Estimates from a network trained on simulations for possibly hypothetical materials.

monoclinic Sr2LaAg5Se6 in No. 12 / ML-r²SCAN+rVV10 shifted to the HSE06 gap / predicted optical absorption onset relative to Eg: 0.216 eV
BaSi2PN5 in P212121 / ML-r²SCAN+rVV10 shifted to the HSE06 gap / predicted optical absorption onset relative to Eg: 0.317 eV
orthorhombic CuSbOSe in No. 39 / ML-r²SCAN shifted to the HSE06 gap / predicted optical absorption onset relative to Eg: 0.393 eV
orthorhombic Cs2LiMgH4 in No. 70 / ML-r²SCAN shifted to the HSE06 gap / predicted optical absorption onset relative to Eg: 0.226 eV
monoclinic Cd5P2I4 in No. 8 / ML-r²SCAN+rVV10 shifted to the HSE06 gap / predicted optical absorption onset relative to Eg: 0.122 eV
orthorhombic Mg3FeInN4 in No. 60 / ML-r²SCAN shifted to the HSE06 gap / predicted optical absorption onset relative to Eg: 0.136 eV
CsBiGeS4 in P21/c / ML-r²SCAN+rVV10 shifted to the HSE06 gap / predicted optical absorption onset relative to Eg: 0.260 eV
monoclinic Rb2CeYS4 in No. 10 / ML-r²SCAN+rVV10 shifted to the HSE06 gap / predicted optical absorption onset relative to Eg: 0.160 eV
KLi2PC12N34 in I4/mmm / ML-r²SCAN shifted to the HSE06 gap / predicted optical absorption onset relative to Eg: 0.084 eV
K2UHfO6 in P42/m / ML-r²SCAN shifted to the HSE06 gap / predicted optical absorption onset relative to Eg: 0.416 eV
Ta2As4PdO15 in Immm / ML-r²SCAN+rVV10 shifted to the HSE06 gap / predicted optical absorption onset relative to Eg: 0.776 eV
C14H18Ni6Te2O2 in P-1 / ML-r²SCAN+rVV10 shifted to the HSE06 gap / predicted optical absorption onset relative to Eg: 0.095 eV